README: all listed values are machine-learned estimates of what the stated method would give and should not be cited as calculations or measurements. Some random noise has been added.

The bulk-to-interface segregation energy for arsenic substituting for Si at the interface of silicon(110) with an overlayer of CuAl (relaxed from COD 9017528) (remark: an idealized interface), according to ML-estimated r2SCAN meta-GGA, is -1.3 eV.
For a system consisting of the Lu5Si3/germanium(001) interface with tin substituting for Ge (remark: an idealized interface), the ML-estimated r2SCAN meta-GGA segregation energy (negative when the best interface site is more stable than a site inside the semiconductor) is about -0.2 eV.
Next is the hafnium (hcp)/germanium(001) interface with one titanium atom in an interstitial position (remark: an idealized interface), where ML-estimated r2SCAN meta-GGA puts the segregation energy per atom (most stable interface position minus a position inside the semiconductor) at about -3.4 eV.
Method: ML-estimated r2SCAN meta-GGA; property: dopant segregation energy (positive if the dopant prefers the semiconductor interior to every interface site); structure: the B_Si substitutional defect at the junction of Nb3Ga2 and silicon(110) (remark: an idealized interface); value: -0.9 eV.
If you need the best-site segregation energy for a single hafnium interstitial at the plane of contact between zirconium carbide (rock salt) and silicon(110) (remark: an idealized interface), ML-estimated r2SCAN meta-GGA gives about -2.22 eV.
The short answer is that the ML-estimated r2SCAN meta-GGA best-site segregation energy for the Cl_i defect at the germanium(110) face beneath a layer of NbIr3 (remark: an idealized interface) is -3.2 eV.
ML-estimated r2SCAN meta-GGA segregation energy (minimum dopant energy over interface sites minus its energy within the semiconductor) for an extra hafnium atom between lattice sites placed at the platinum digermanide (CaCl2 type)-on-silicon(001) interface (remark: an idealized interface): -2.7 eV.
System: a substitutional boron atom at the SiGe(001) face beneath a layer of Sc3Si5 (remark: an idealized interface); functional: ML-estimated r2SCAN meta-GGA; segregation energy: -1.2 eV.
ML-estimated r2SCAN meta-GGA | scandium monosilicide on germanium(110) with substitutional gallium at the interface (remark: an idealized interface) | interfacial segregation energy | -0.1 eV
The ML-estimated r2SCAN meta-GGA bulk-to-interface transfer energy (dopant energy at the best interface site minus that in the semiconductor) for a single selenium atom replacing Si sitting between the tantalum film and the SiGe(110) surface (remark: an idealized interface) is about -2.15 eV.
When one germanium atom in place of a host Si atom at the interface between lanthanum tristannide (relaxed from COD 5910073) and silicon(001) (remark: an idealized interface) is treated with ML-estimated r2SCAN meta-GGA, the minimum segregation energy (interface minus semiconductor interior, at the most favourable site) is about 0.0 eV.
